Throughout this document, values are a machine-learned model's estimates of what the named functional would produce, not calculations or measurements. Some random noise has been added.

The ML-estimated HSE06 data give the total binding energy (fully separated minus clustered, neutral charge states throughout) for a vacancy decorated with two Si and two In on adjacent substitutional sites in diamond-cubic Ge (Fd-3m) as about 1.8 eV.
Within the ML-estimated HSE06 approximation, the neutral complex binding energy for a single hydrogen adatom and an adsorbed ruthenium atom on neighbouring sites in 1L MoSe2 takes the value 1.14 eV.
For the Sb2BV cluster in diamond-cubic Ge (Fd-3m), the ML-estimated HSE06 total binding energy (energy released on assembling the neutral cluster from isolated neutral defects) is 3.2 eV.
Density functional theory with ML-estimated HSE06 puts the binding energy of the complex (neutral pair from neutral constituents, positive if bound) for a substitutional O dopant complexed with a Hf interstitial in diamond cubic Si at 2.75 eV.
Our ML-estimated r2SCAN estimate of the segregation energy per dopant atom for substitutional bismuth at the interface that Si(110) forms with Ni2Ga3 (remark: an idealized interface) is -1.2 eV.
The ML-estimated HSE06 data give the association energy (neutral pair from neutral constituents, isolated defects minus complex) for B on Si's site next to Re on Si's site in HfSiO4 (I41/amd) as about 1.7 eV.
The predicted association energy for neutral defects (energy released on pairing) for the lithium–manganese complex (Li$_\text{Ge}$–Mn$_\text{i}$) in α-germanium, using ML-estimated HSE06, is about 3.3 eV.
